Crystal	Space group	Theory	Static dielectric constant κ
V2WO6	No. 150	ML-r²SCAN+U, with HSE06's ε∞	27.5
KCuAlF6	No. 62	ML-r²SCAN and HSE06	6.6
Fe(SO4)2	No. 146	ML-r²SCAN and HSE06	10.5
Na2LiAsS4	No. 121	ML-r²SCAN	9.6
Li2Ni5MnO8	No. 71	ML-r²SCAN+U, with HSE06's ε∞	12.3
Ac2W4O15	No. 14	ML-r²SCAN, with HSE06's ε∞	13.9
Ca3TeO6	R-3	ML-PBE0	9.1
RbMnCl3	No. 166	ML-r²SCAN+U+rVV10 and HSE06	8.4